Estimates, from a fitted model

Columns: ML-estimated Debye temperature [K]; ML-estimated Young's modulus E [GPa]
Sn<sub>2</sub>Ir<sub>3</sub>S<sub>2</sub>, 264, 169
Nd<sub>6</sub>Ir<sub>7</sub>O<sub>23</sub>, 420, 200
Fe<sub>4</sub>LaBi<sub>12</sub>, 171, 71
ZnNi2P2, 361, 149
Re<sub>0.43</sub>Mo<sub>0.57</sub>, 373, 333
CoNiSbCl<sub>9</sub>, 183, 23.9
TaPtGe, 253, 156
TiHSN, 414, 86
SmSiIn5, 186, 55
In<sub>2</sub>Ni, 268, 104
CaSi<sub>3</sub>Pd, 383, 111
LaB<sub>2</sub>Cu<sub>2</sub>, 383, 154
HfNbTi<sub>0.95</sub>Mg<sub>0.05</sub>, 194, 81
YRu<sub>2</sub>As<sub>2</sub>, 317, 172
terbium cobalt germanide (TbCo6Ge6) [Cmcm], 460, 241
K<sub>6</sub>NiCl<sub>8</sub>, 228, 24.5